Pt3Sn(111) in contact with TiSi-ended Mn5Si3-structured Ti5Si3(10−11); ML-r²SCAN+rVV10; film–substrate separation 1.50 Å
Co(0001) on NaF(110) (rock salt structure); ML-r²SCAN+rVV10; film–substrate separation 2.42 Å
Cu(001) in contact with thortveitite-structured Y2Si2O7(111); ML-r²SCAN+rVV10; film–substrate separation 1.79 Å
Cr(110) in contact with matlockite-structured BiOCl(001); ML-r²SCAN+rVV10; film–substrate separation 2.00 Å
Sb(0001) in contact with rock salt-structured LiF(110); ML-r²SCAN+rVV10; film–substrate separation 3.13 Å
Sb(0001) in contact with Ti-ended Mn5Si3-structured Ti5Si3(10−11); ML-r²SCAN+rVV10; film–substrate separation 1.57 Å
Ir(111) in contact with N-ended δ-MoN-structured MoN(11−20); ML-r²SCAN+rVV10; film–substrate separation 1.22 Å
In(101) in contact with Ca-ended orthorhombic perovskite-structured CaSnO3(010); ML-r²SCAN+rVV10; film–substrate separation 2.68 Å
CuAu(101) on SnO2(110) (rutile structure); ML-r²SCAN+rVV10; film–substrate separation 1.74 Å
Ni(111) in contact with Mo-ended cubic perovskite-structured SrMoO3(001); ML-r²SCAN+rVV10; film–substrate separation 2.06 Å
Os(0001) in contact with α-MoB-structured MoB(112); ML-r²SCAN+rVV10; film–substrate separation 1.71 Å
Sb(0001) in contact with scheelite-structured HfGeO4(112); ML-r²SCAN+rVV10; film–substrate separation 1.74 Å
Ta(110) in contact with scheelite-structured SrMoO4(112); ML-r²SCAN+rVV10; film–substrate separation 1.13 Å
Ag(001) in contact with β-YF3-structured YF3(010); ML-r²SCAN+rVV10; film–substrate separation 2.57 Å
Au(111) in contact with GeO2(110) (rutile type); ML-r²SCAN+rVV10; film–substrate separation 2.25 Å
Pb(001) in contact with SiO2(0001) (quartz type); ML-r²SCAN+rVV10; film–substrate separation 3.48 Å
Cu(111) in contact with ζ-Fe2N-structured Mo2C(111); ML-r²SCAN+rVV10; film–substrate separation 1.51 Å
V(110) in contact with rutile-structured RuO2(100); ML-r²SCAN+rVV10; film–substrate separation 1.08 Å
Ti(0001) in contact with zircon-structured YPO4(100); ML-r²SCAN+rVV10; film–substrate separation 1.72 Å
Ni(111) on WO2(111) (tugarinovite structure); ML-r²SCAN+rVV10; film–substrate separation 1.73 Å
TiN(001) on O-ended PtCoO2(0001) (delafossite structure); ML-r²SCAN+rVV10; film–substrate separation 2.04 Å
Ba(110) in contact with Si3N4(10−10) (α-silicon nitride type); ML-r²SCAN+rVV10; film–substrate separation 1.80 Å
Rh(111) in contact with scheelite-structured CaMoO4(001); ML-r²SCAN+rVV10; film–substrate separation 2.00 Å
V(110) on Nb-ended Nb2AlC(0001) (211 MAX structure); ML-r²SCAN+rVV10; film–substrate separation 2.38 Å
Pd(001) in contact with rock salt-structured HfC(001); ML-r²SCAN+rVV10; film–substrate separation 2.07 Å
NiAl(110) in contact with cubic perovskite-structured SrVO3(110); ML-r²SCAN+rVV10; film–substrate separation 1.66 Å
Ti(0001) on CaCO3(10−14) (calcite structure); ML-r²SCAN+rVV10; film–substrate separation 1.73 Å
Bi(0001) in contact with sinoite-structured Si2N2O(110); ML-r²SCAN+rVV10; film–substrate separation 2.17 Å
Sb(0001) in contact with Sr-ended orthorhombic perovskite-structured SrZrO3(101); ML-r²SCAN+rVV10; film–substrate separation 3.13 Å
Bi(0001) in contact with Mo-ended rhombohedral MoB2-structured MoB2(0001); ML-r²SCAN+rVV10; film–substrate separation 2.40 Å
Be(0001) on ZrO2(001) (baddeleyite structure); ML-r²SCAN+rVV10; film–substrate separation 1.54 Å
La(001) in contact with caesium chloride-structured RuSi(110); ML-r²SCAN+rVV10; film–substrate separation 2.47 Å